compound, space group, system, method, result
BaAg10Zn2, Fmmm, -, ML-r2SCAN meta-GGA, predicted band gap 0.00 eV
Sr4In8AgGe6Pd, P1, -, ML-r2SCAN meta-GGA, plasma frequency 2.86 eV
MoNi2B4, Cmcm, -, ML-r2SCAN meta-GGA, predicted band gap 0.00 eV
Si2Se3 (001), P-1, from the bulk band edges, ML-HSE06 hybrid DFT, ionization energy 6.15 eV